# Predictions of a model fitted to DFT for real and hypothetical materials

Within ML-r2SCAN meta-GGA, amorphous As41Ge38Se21 (remark: a learned potential made the glass) is found to have a static dielectric constant of 19.3. amorphous S63Ge26Te8Se3 was studied in ML-r2SCAN meta-GGA (remark: a learned potential made the glass), where its static dielectric constant equals 6.69.